# A fitted model's guesses for real and hypothetical materials

* Co23Fe43P25Si9 metallic glass: ML-r2SCAN (remark: a learned potential made the glass) mass density 6.94 g/cm³
* Ba10N5ICl4 in R-3m: ML-r²SCAN+rVV10 ΔEf -1.59 eV per atom
* Bi4Tl in P6/mmm: ML-r2SCAN shear modulus 8.7 GPa
* Ni2Ti2Pa9GeSb4 in P-42m: ML-r2SCAN ΔEf -0.48 eV per atom
* BaZnGa4O8 in Imm2: ML-r2SCAN (remark: without LO-TO splitting) ω_max(Γ) 789 cm-1
* tetragonal CsN3(112) deposited on NaCl-type LiI(111): ML-r²SCAN+rVV10 (remark: this method failed a lab check) interface separation energy 0.50 J m⁻²
* NbErO4 in C2/c, at 300 K: ML-r2SCAN lattice thermal conductivity κl in the absence of isotopic disorder 5.0 W/(m·K)
* ordered In0.5Al0.5N in I-42d, O-on-N substitution: ML-r²SCAN with HSE06 band edges (remark: further charges may be stable) acceptor ionization energy (-/0) 2.94 eV
* B18H14BrN3O3 in P-1: ML-HSE06 predicted VBM–CBM gap 4.65 eV
* NaPu3Cl8 in R-3m: ML-r²SCAN+rVV10 shear modulus 11.3 GPa
* a-Hf0.31Nb0.27Si0.21Y0.21O2.03: ML-r²SCAN+rVV10 (remark: a learned potential made the glass) Young's modulus 100 GPa
* interface of In0.125Ga0.875As0.4375P0.5625 with Ge, (001) orientation, at the in-plane lattice constant of GaAs: ML-HSE06+SOC (remark: this method failed a lab check) VBM of the first layer relative to the second layer -0.74 eV